These calculated values have been blurred a little, so none is exact

| formula | space group | system | theory | remark | result |
|---|---|---|---|---|---|
| monoclinic hafnium oxide | - | C–La defect pair (CO–LaHf) | approximate HSE | - | binding energy (positive if they attract) (C_O(+4) + La_Hf(-1) → C_O–La_Hf(+3)) 1.73 eV |
| 4H-silicon carbide | - | O–Si defect pair (OC–SiC) | approximate HSE | - | binding energy (positive if they attract) (O_C(+2) + Si_C(0) → O_C–Si_C(+2)) 0.1 eV |
| ordered Hf₀.₅Zr₀.₅O₂ | #7 | W–H defect pair (W_Hf–Hᵢ), chemically ordered alloy | approximate HSE | - | binding energy (positive if they attract) (W_Hf(0) + H_i(+1) → W_Hf–H_i(+1)) -0.29 eV |
| sapphire (alumina) | - | Mg–Cu defect pair (Mg_Al–Cuᵢ) | approximate HSE | Mg_Al–Cu_i can rearrange into a lower defect | transition level above valence band (+1/0) 3.4 eV |